Rough figures, taken from calculations and perturbed at random.

The approximate r²SCAN functional places the binding energy of the complex ((Mn_Ga-O_N)• from Mn_Ga× + O_N•, positive if bound) for a Mn–O defect pair (Mn_Ga–O_N) in wurtzite gallium mononitride at about 0.1 eV.
Note that the approximate HSE06+SOC conduction band offset of AlAs with respect to In₀.₃₁₂₅Al₀.₆₈₇₅As₀.₁₂₅P₀.₈₇₅ for In0.3125Al0.6875As0.125P0.875/AlAs on GaAs(001) is about -0.30 eV.
Applied to Si0.25Ge0.75/Si on Si0.25Ge0.75(110), approximate HSE06+SOC gives the valence band offset of Si₀.₂₅Ge₀.₇₅ with respect to Si as about 0.59 eV.
Approximate r2SCAN with HSE06 band edges | the silicon(001)–α-FeSi₂ interface, with Sn segregated at the interface (remark: this method failed its lab check) | φBn | 0.7 eV
